Estimated by a model fitted to DFT

P6/mmm VB2(10-11) on P63/mmc NiAs(10-10) by ML-estimated r2SCAN+rVV10 => work of separation 1.81 J/m²
TiGa₃ (001) covered by Fe₂B (001) by ML-estimated r2SCAN+rVV10 => work of separation 4.42 J/m²